All results below come from a machine-learned surrogate that estimates what the named method would give; none is a calculation or measurement. Some random noise has been added.

In estimated r2SCAN, the segregation energy (final minus initial energy as the dopant leaves the semiconductor interior for the best interface site) associated with an extra O atom between lattice sites at the boundary between Si(001) and a film of Zn (remark: an idealized interface) is about -0.2 eV.
Note that the estimated r2SCAN bulk-to-interface transfer energy (dopant energy at the best interface site minus that in the semiconductor) for the As-on-Ge substitution at the interface of Ge(001) with an overlayer of Au2Ga (relaxed from COD 1510410) (remark: an idealized interface) is -0.8 eV.
Next is the VGe2 (CrSi2 type)/Si(111) interface with the Zn_i defect (remark: an idealized interface), where estimated r2SCAN puts the dopant segregation energy (best interface site relative to the semiconductor interior, negative if the interface is preferred) at -2.80 eV.
Density functional theory with estimated r2SCAN puts the dopant segregation energy (positive if the dopant prefers the semiconductor interior to every interface site) for the Pd_i defect at the interface between La5Si3 and Si(001) (remark: an idealized interface) at -2.0 eV.
We report the estimated r2SCAN interfacial segregation energy (energy at the preferred interface site, taking the semiconductor interior as zero) for Ga occupying one Si site where PdGa5 meets Si(110) (remark: an idealized interface) as -0.8 eV.
Modelling the Zn interstitial at an interface site in the amorphous Hf0.7Al0.3O1.59N0.18/SiGe(001) stack (remark: an idealized interface; a learned potential made the glass) with estimated r2SCAN, one finds that the interfacial segregation energy (energy at the preferred interface site, taking the semiconductor interior as zero) is about -2.2 eV.
Estimated r2SCAN predicts the segregation energy for the Mo3Ge (A15)/Si(001) heterointerface hosting Ru at an interstitial site (remark: an idealized interface) to be -2.9 eV.
The estimated r2SCAN data give the bulk-to-interface transfer energy (dopant energy at the best interface site minus that in the semiconductor) for an interstitial Ru atom at the buried interface of V3Ge (relaxed from COD 1538974)-covered Si(111) (remark: an idealized interface) as -3.4 eV.
The value we adopt for the estimated r2SCAN bulk-to-interface transfer energy (dopant energy at the best interface site minus that in the semiconductor) of an interface between Y5Sn3 (relaxed from COD 1527516) and Si(001) containing an interstitial Cu atom (remark: an idealized interface) is -1.04 eV.
This section concerns an extra O atom between lattice sites at the boundary between Ge(110) and a film of RhTe2 (remark: an idealized interface), whose dopant segregation energy in estimated r2SCAN is -0.3 eV.
Method: estimated r2SCAN; property: best-site segregation energy; structure: Mo3Si (A15) on Ge(111) with an interstitial Pd atom at the interface (remark: an idealized interface); value: -2.5 eV.
This section concerns a single Te atom replacing Ge at the interface that Ge(001) forms with Ga (α-gallium) (remark: an idealized interface), whose segregation energy (energy change on moving the dopant from inside the semiconductor to its most stable interface site) in estimated r2SCAN is -2.3 eV.
Method: estimated r2SCAN; property: interfacial segregation energy; structure: B on a host lattice site sitting between the VGe2 film and the Ge(110) surface (remark: an idealized interface); value: about 0.06 eV.
